Surrogate-model predictions

ML-estimated HSE06 gives substitutional F on the C site adjacent to a C interstitial (F_C–C_i) in 4H-silicon carbide (P63mc) a binding energy (> 0 is attractive) for (F_C–C_i)^× formed from F_C^• + C_i′ of 4.67 eV.
ML-HSE06 predicts that substitutional As on the Si site adjacent to substitutional Y on the Si site (As_Si–Y_Si) in low quartz (silica) has a binding energy (> 0 is attractive) for (As_Si–Y_Si)^•• formed from As_Si^• + Y_Si^• of 0.07 eV.
ML-predicted HSE06 predicts that substitutional Cu on the Hf site adjacent to an O interstitial (Cu_Hf–O_i) in baddeleyite-type hafnia has a binding energy (> 0 is attractive) for neutral defects of 1.54 eV.
ML-estimated HSE06 predicts that B on Al's site next to Ti on Al's site in alpha-Al2O3 (R-3c) has a binding energy (> 0 is attractive) for Fermi energy at mid-gap of 0.43 eV.